Estimates for ideal, clean interfaces

We ran ML-estimated r²SCAN+rVV10 on a film of rhombohedral SrCN₂(112̄0) on trigonal HfSe₂(0001) and found that its work of separation is 0.39 J/m². When a film of rutile RuO₂(100) on monoclinic Cu₂SiSe₃(010) is calculated with ML-estimated r²SCAN+rVV10 (remark: this method failed a lab check: work of separation), the work of separation is 1.3 J/m². When a film of hexagonal Ti₂InN(0001) on rutile RuO₂(100) is calculated with ML-estimated r²SCAN+rVV10, the work of separation is 5.56 J/m². When a film of fcc Pd(111) on monoclinic GaTe(201̄) is calculated with ML-estimated r²SCAN+rVV10 (remark: this method failed a lab check: work of separation), the work of separation is 1.12 J/m². When a film of rhombohedral MoS₂(0001) on B1 NaI(100) is calculated with ML-estimated r²SCAN+rVV10, the work of separation is 0.22 J/m². We ran ML-estimated r²SCAN+rVV10 on Fm-3m CrN(100) on P-4m2 InGaSb2(100) [zincblende (110)] and found that its work of separation is 0.71 J/m². When a film of hexagonal LaCu₂(101̄1) on monoclinic LaTaO₄(100) is calculated with ML-estimated r²SCAN+rVV10 (remark: this method failed a lab check: work of separation), the work of separation is 1.27 J/m². We ran ML-estimated r²SCAN+rVV10 on a film of orthorhombic V₃B₄(001) on tetragonal NbAs(103) and found that its work of separation is 3.56 J/m². We ran ML-estimated r²SCAN+rVV10 on a film of cubic HfC(100) on cubic TaC(100) and found that its work of separation is 4.28 J/m². When a film of cubic YMg(110) on trigonal Sb₂Te(0001) is calculated with ML-estimated r²SCAN+rVV10, the work of separation is 1.56 J/m². We ran ML-estimated r²SCAN+rVV10 on P-62m Pt2Ge(11-21) on Pmmn CuTe(001) and found that its work of separation is 0.84 J/m². When Rh(001) on CoO-ended PtCoO2(01−11) (delafossite structure) is calculated with ML-estimated r²SCAN+rVV10 (remark: this method has passed no lab check, and failed one on pairs that react), the work of separation is 2.98 J/m².